Machine-learning estimates, not calculations

Within surrogate r2SCAN, Be_Si with a neighbouring V_Si in TiSi2 (Fddd) (C54) is found to have a migration enthalpy of 0.95 eV.
Indium migration by the vacancy mechanism in ZnO (P63mc) (wurtzite, on Zn's site, paired with a vacancy of Zn, charge -1) was studied in estimated HSE06, where its migration energy equals 1.26 eV.
Within estimated r2SCAN, As interstitial with charge +3 in LaAlO3 (rhombohedral) is found to have a kinetic barrier to long-range diffusion of 1.85 eV.
Within surrogate r2SCAN, substitutional F on the O sublattice diffusing with a O vacancy in charge state +3 in tetragonal SrTiO3 is found to have a long-range migration barrier of 0.73 eV.
The +1 state of Cl on Si moving with a neighbouring V_Si in SiC (3C) was studied in estimated HSE06, where its migration barrier equals 5.64 eV.
The 0 state of Se atom at an interstitial site in SiO2 (α-quartz) was studied in ML-predicted HSE06, where its hopping barrier for long-range diffusion equals 0.81 eV.
Within surrogate r2SCAN, the P interstitial, q = +3 in TiO2 (P42/mnm) (rutile) is found to have a diffusion barrier of 1.24 eV.
Within estimated HSE06, interstitial N atoms carrying total charge +1 in θ-Al2O3 is found to have a long-range migration barrier of 1.78 eV.
The 0 state of mobile interstitial Mn in zinc-blende ZnTe was studied in ML-estimated HSE06, where its energy barrier for diffusion (excluding formation) equals 0.43 eV.
The +2 state of the Ge interstitial in In2O3 (bixbyite) was studied in ML-estimated r2SCAN, where its energy barrier for diffusion (excluding formation) equals 1.42 eV.
Within ML-estimated r2SCAN, mobile interstitial Ga in the +3 charge state in CaF2 (fluorite-type) is found to have a migration barrier of 1.96 eV.
C_N + V_N complex carrying total charge 0 in Si2N2O (orthorhombic) was studied in ML-estimated HSE06, where its migration barrier equals 4.72 eV.
O-site N with an adjacent O vacancy with charge +1 in polar orthorhombic HfO2 was studied in estimated r2SCAN, where its energy barrier for diffusion (excluding formation) equals 1.23 eV.
Within ML-estimated r2SCAN, vacancy-mediated Zn diffusion in ZrO2 (P21/c) (monoclinic, on Zr's site, paired with a vacancy of Zr, charge -6) is found to have a diffusion barrier of 2.13 eV.
Within ML-r2SCAN, Br interstitial, q = -1 in WS2 (P63/mmc) (bulk 2H) is found to have an activation energy for migration of 1.02 eV.
Within ML-estimated r2SCAN, interstitial Ti with charge +4 in wurtzite AlN is found to have a migration barrier of 2 eV.
Within ML-DFT-r2SCAN, interstitial vanadium diffusion in wurtzite beryllium monoxide (singly positive) is found to have a migration barrier of 1.85 eV.